{"formula": "YZn₇O₁₂", "sg": "No. 204", "xc": "ML-r²SCAN", "magnetic moment [μB per atom]": 0.098}
{"formula": "ordered Cd₀.₅Hg₀.₅Se", "sg": "No. 5", "case": "at a temperature of 300 K", "xc": "ML-r²SCAN", "frequency ω at which the normalized cumulative κL reaches 90% [cm⁻¹]": 79}